Predictions of a model fitted to DFT:

With ML-r2SCAN, we obtain for MnAlZn₂GaNi₄W₈ (#2) an imaginary dielectric function ε2 (interband only) at 0.75 eV of 56.

With ML-r2SCAN, we obtain for LaMg4ScPdPt (F-43m) an imaginary dielectric function ε2 (interband only) at 0.75 eV of 51.1.

With ML-r2SCAN, we obtain for Ni₃Zn₄ (#139) an imaginary dielectric function ε2 (interband only) at 0.75 eV of 40.8.

Calculations on Ti₅MoS₄ (#166) with ML-r2SCAN yield an imaginary dielectric function ε2 (interband only) at 0.75 eV of 54.